These calculated values have been blurred a little, so none is exact

Task: estimate the approximate HSE06 result for Mg on Ga's site next to a vacancy of Ga in beta-Ga2O3 (C2/m) (remark: Mg_Ga–v_Ga(-1) has rearranged away from the named sites; Mg_Ga–v_Ga can rearrange into a lower defect).
Answer: (−1/−2) thermodynamic transition level above the valence band edge 1.9 eV

Task: estimate the approximate HSE06 result for the Ga-N pair (Ga_Al–N_i) in 2H-AlN.
Answer: (−1/−3) thermodynamic transition level above the valence band edge 5.05 eV

Task: estimate the approximate HSE06 result for the S-W pair (S_O–W_Hf) in monoclinic HfO2 (remark: some electrons of S_O–W_Hf(-3) may be the host's own; a level of S_O–W_Hf may be missing).
Answer: (−1/−3) thermodynamic transition level above the valence band edge 6.02 eV

Task: estimate the approximate HSE06 result for the Si-H pair (Si_B–H_i) in c-BN.
Answer: (+2/0) thermodynamic transition level above the valence band edge 2.68 eV

Q: What does approximate HSE06 give for the Cl-Cl pair (Cl_Te–Cl_Te) in cubic CdTe (remark: the host may rearrange around Cl_Te–Cl_Te(0))?
A: The (+2/0) thermodynamic transition level above the valence band edge is 0.92 eV.

Task: estimate the approximate HSE06 result for the Si-vacancy pair (Si_Hf–V_O) in HfZrO4 (Pc) (atomically ordered alloy).
Answer: (+2/0) thermodynamic transition level above the valence band edge 4.4 eV

Task: estimate the approximate HSE06 result for the Ca-N pair (Ca_Y–N_O) in C-type Y2O3 (remark: the host may rearrange around Ca_Y–N_O(+5); Ca_Y–N_O(+5) may not be converged).
Answer: (+5/+3) thermodynamic transition level above the valence band edge 0.23 eV

Q: What does approximate HSE06 give for Al on Mg's site next to B on Mg's site in MgO (Fm-3m) (remark: Al_Mg–B_Mg(-1) has rearranged away from the named sites; Al_Mg–B_Mg(-3) can rearrange into a lower defect; Al_Mg–B_Mg(-3) has rearranged away from the named sites; the host may rearrange around Al_Mg–B_Mg(-3); some electrons of Al_Mg–B_Mg(-3) may be the host's own; Al_Mg–B_Mg can rearrange into a lower defect)?
A: The (−1/−3) thermodynamic transition level above the valence band edge is 6.27 eV.

Task: estimate the approximate HSE06 result for the Al-H pair (Al_Zn–H_i) in sphalerite ZnTe.
Answer: (+2/0) thermodynamic transition level above the valence band edge 0.17 eV

Task: estimate the approximate HSE06 result for Mg on Ge's site in alpha-quartz GeO2 (P3121) (remark: the host may rearrange around Mg_Ge(+1); the host may rearrange around Mg_Ge(+2)).
Answer: (+2/+1) thermodynamic transition level above the valence band edge 0.68 eV

Q: What does approximate HSE06 give for Mg on Ga's site next to a vacancy of Ga in zinc-blende GaAs (F-43m) (remark: Mg_Ga–v_Ga can rearrange into a lower defect)?
A: The (−3/−4) thermodynamic transition level above the valence band edge is 1.48 eV.

Task: estimate the approximate HSE06 result for C on S's site in 2H-MoS2 (P63/mmc).
Answer: (0/−1) thermodynamic transition level above the valence band edge 1.05 eV

Q: What does approximate HSE06 give for F on O's site next to Y on La's site in hexagonal La2O3 (P-3m1)?
A: The (+1/−1) thermodynamic transition level above the valence band edge is 4.97 eV.

Q: What does approximate HSE06 give for the As-C pair (As_N–C_Ga) in wurtzite GaN (remark: As_N–C_Ga(+5) may not be converged; As_N–C_Ga can rearrange into a lower defect)?
A: The (+5/+3) thermodynamic transition level above the valence band edge is 0.19 eV.

Q: What does approximate HSE06 give for the P-Sb pair (P_Si–Sb_Si) in zincblende SiGe (atomically ordered alloy)?
A: The (+2/+1) thermodynamic transition level above the valence band edge is 1.07 eV.

Task: estimate the approximate HSE06 result for the Cl-Hf pair (Cl_O–Hf_Al) in α-Al2O3 (remark: Cl_O–Hf_Al(0) has rearranged away from the named sites; the host may rearrange around Cl_O–Hf_Al(0)).
Answer: (+1/0) thermodynamic transition level above the valence band edge 6.51 eV